Calculated results with some random noise added

SiC (P63mc), O migration by the interstitial mechanism, 4H, charge 0 | approximate HSE06 | migration barrier (within the (0 0 1) plane): 3.57 eV
hafnium zirconium oxide (HfZrO4) (Pc, #7), Hf-site Ga next to O-site N (Ga(Hf)–N(O)), an ordered alloy | approximate HSE06 | binding energy (positive if they attract) (Fermi level at mid-gap): -0.21 eV